Q: What does ML-r2SCAN+U give for Sr3Mn6ZnP2O15 (R3m, #160)?
A: The modulus of elasticity in shear is 39.8 GPa.

Task: estimate the ML-DFT-r2SCAN result for TiNiAl3 (Pm-3m, #221).
Answer: plasma energy ħω_p 2.77 eV

Q: What does ML-DFT-r2SCAN give for Ti6MnBi2 (P-62m, #189)?
A: The estimated band gap is 0.00 eV.

Q: What does ML-DFT-r2SCAN give for LaYHfPb (F-43m)?
A: The estimated band gap is 0.00 eV.

Q: What does ML-DFT-r2SCAN give for TaNb6Ge (R-3m, #166)?
A: The estimated band gap is 0.00 eV.

Q: What does ML-DFT-r2SCAN give for Sr8Fe12CoRu3 (I422)?
A: The bulk modulus K is 54 GPa.

Task: estimate the ML-HSE06+SOC result for the Hg0.125Zn0.875S0.5625Te0.4375/In0.3125Al0.6875As0.5Sb0.5 heterojunction, coherently strained to (001)-oriented InP (remark: this method failed a lab check).
Answer: conduction band offset (In0.3125Al0.6875As0.5Sb0.5 relative to Hg0.125Zn0.875S0.5625Te0.4375) 0.41 eV

Q: What does ML-DFT-r2SCAN give for Cr4Ni15Al (P-3)?
A: The modulus of elasticity in shear is 101 GPa.

Q: What does ML-DFT-HSE06 give for the (010) surface plane of Al4Se3S3 (Pmc21, #26) (from the bulk band edges)?
A: The valence band maximum below the vacuum level is 7.08 eV.

Task: estimate the ML-HSE06+D3 result for Cr10CuBi2O28 (P3, #143) (remark: without LO-TO splitting).
Answer: highest-frequency Γ mode without LO–TO splitting 994 1/cm

Q: What does ML-DFT-HSE06 give for the (110) surface plane of Al2GeSe (I-42d, #122) (from the bulk band edges)?
A: The valence band maximum below the vacuum level is 5.44 eV.

Q: What does ML-DFT-r2SCAN give for the (110) surface of Sc8In10CuIr3 (P2/m)?
A: The E_vac − EF is 3.93 eV.

Q: What does ML-DFT-r2SCAN give for KGaSiS4 (P1, #1)?
A: The isotopically pure average lattice thermal conductivity at room temperature (r2SCAN, BTE) is 0.95 W/m·K.

Q: What does ML-HSE06 with spin-orbit coupling where it matters, over all directions give for GaGeBO5 (P4/mmm, #123)?
A: The average electron effective mass is 0.39 m₀.

Task: estimate the ML-r2SCAN+D4 result for the (100) surface of OsMoS4 (Pmma).
Answer: valence band maximum below the vacuum level 5.55 eV

Q: What does ML-DFT-r2SCAN give for HfZrBi2 (P-3m1)?
A: The modulus of elasticity in shear is 43.1 GPa.